Ge(SO3)2 (space group P21/c, monoclinic), at 300 kelvin
functional: ML-r²SCAN
phonon thermal conductivity: 7 W m⁻¹ K⁻¹

SbSe2 (space group I-42d, tetragonal), at 300 kelvin
functional: ML-r²SCAN+rVV10
phonon thermal conductivity: 0.7 W m⁻¹ K⁻¹

Ca2CdUO6 (space group P21/c, monoclinic), at 300 kelvin
functional: ML-r²SCAN
phonon thermal conductivity: 2.5 W m⁻¹ K⁻¹

ScCd8Ga7P8Se8 (space group C2, monoclinic), at 300 kelvin
functional: ML-r²SCAN
phonon thermal conductivity: 4 W m⁻¹ K⁻¹

cadmium aluminum selenide (space group P-42m, tetragonal), at 300 kelvin
functional: ML-r²SCAN+rVV10
phonon thermal conductivity: 6 W m⁻¹ K⁻¹

MnBiSe2Br (space group Pnma), at 300 K
functional: ML-r²SCAN+rVV10
phonon thermal conductivity: 1.0 W m⁻¹ K⁻¹

GaSiO3 (space group P-31m, trigonal), at 300 kelvin
functional: ML-r²SCAN
phonon thermal conductivity: 42 W m⁻¹ K⁻¹

Ag2Al2SeS3 (space group C2), at 300 K
functional: ML-r²SCAN
phonon thermal conductivity: 0.8 W m⁻¹ K⁻¹

Sc2HgPoSe6 (space group P2, monoclinic), at 300 kelvin
functional: ML-r²SCAN+rVV10
phonon thermal conductivity: 1.0 W m⁻¹ K⁻¹

BaYBS4 (space group P21/m, monoclinic), at 300 kelvin
functional: ML-r²SCAN
phonon thermal conductivity: 1.3 W m⁻¹ K⁻¹

Al6Ge5 (space group R-3c, rhombohedral), at 300 kelvin
functional: ML-r²SCAN
phonon thermal conductivity: 6 W m⁻¹ K⁻¹

CsGdS4 (space group P4/nbm, tetragonal), at 300 kelvin
functional: ML-r²SCAN+rVV10
phonon thermal conductivity: 2.5 W m⁻¹ K⁻¹